Sr6ErCrB6O18 (R-3, rhombohedral) was studied in ML-r²SCAN+U shifted to the HSE06 gap, where its refractive index at 589 nm (across c) equals 1.7.
Within ML-r²SCAN+rVV10 shifted to the HSE06 gap, C6H18Cl2MnN18O4 (P3, trigonal) is found to have a refractive index at 589 nm (across c) of 1.7.